Estimates only: a machine-learned model predicted what each named method would give, and no value below is a calculation or measurement. Some random noise has been added.

For reference, the estimated HSE06 pair binding energy (neutral charge states, negative if unbound) for one C atom in an interstitial position and one Mg atom in place of a host La atom in adjacent positions in the La2O3 (P-3m1) lattice is 2.0 eV.
In estimated r2SCAN, the work of separation after relaxation associated with Rh(111) on Li3PO4(110) (lithiophosphate structure) with an amount of B equivalent to 0.17 ML trapped beneath the film (remark: not checked against measurements) is 0.7 J/m2.
Property: interfacial work of separation (both surfaces relaxed, impurity retained by the one that binds it more strongly); system: Fe(110) in contact with α-MoB-type MoB(112) across an interface containing an amount of Cl equivalent to 0.60 ML (remark: not checked against measurements); estimated r2SCAN value: 0.2 J/m2.
When B-ended aluminium diboride-type ZrB2(0001) covered first with an amount of N equivalent to 1/4 ML and then with Sc(0001) (remark: not checked against measurements) is treated with estimated r2SCAN, the relaxed work of separation (cost per unit area of detaching the film, with the impurity on the more favourable face) is 5.9 J/m².
The entry for germanium containing a single N atom replacing Ge and Mo substituting for Ge as nearest neighbours records the estimated HSE06 neutral-state binding energy as 2.2 eV.
For the solute segregation energy (energy with the dopant at its preferred interface site less that with it in the semiconductor) of the Ta (bcc)/Ge(111) interface with one Ag atom in an interstitial position (remark: an idealized interface), estimated r2SCAN yields -1.3 eV.
For Ru(0001) on IrSi(011) (MnP structure) with an amount of N equivalent to 0.58 ML trapped beneath the film (remark: this method has passed no lab check, and failed one on pairs that react), the relaxed interfacial work of separation at the estimated r2SCAN+rVV10 level of theory is about 2.38 J/m².
If estimated HSE06 is used for the Cr interstitial trapped by the vacancy-dopant cluster B4V in Ge, the resulting incremental binding energy (separate cluster and interstitial minus the combined complex, all neutral) is 4.0 eV.
[estimated HSE06] The pair binding energy (energy of the isolated neutral defects minus that of the neutral pair) for the 1NN complex of an extra Pt atom between lattice sites with an extra Hf atom between lattice sites in quartz-type GeO2 is about 1.2 eV.
Checked the estimated r2SCAN interfacial work of separation (both surfaces relaxed, impurity retained by the one that binds it more strongly) for the interface between CuAu(101) and YOF(0001) (rhombohedral oxyfluoride structure) containing 4.8 atoms of B per square nanometre (remark: not checked against measurements) and got about 0.02 J/m².
For interstitial Zr directly beside Mo on the Sr sublattice in tetragonal SrTiO3, we find the estimated HSE06 binding energy (neutral pair relative to its separate neutral parts, positive if bound) to be 4.11 eV.
The estimated HSE06 data give the neutral binding energy (referenced to the two isolated neutral defects, positive if pairing is favoured) for an added Pt atom on top of the layer directly beside one Na atom in place of a host W atom in monolayer WSe2 as about 2.3 eV.
Applied to a defect pair in 4H-SiC with one O atom in place of a host C atom next to Ru at an interstitial site, estimated HSE06 gives the binding energy (energy released when two neutral defects form a neutral pair) as 2.7 eV.
The entry for a complex of a single Fe interstitial and Si on the O sublattice at nearest-neighbour separation in rutile GeO2 records the estimated HSE06 neutral binding energy (referenced to the two isolated neutral defects, positive if pairing is favoured) as 2.1 eV.
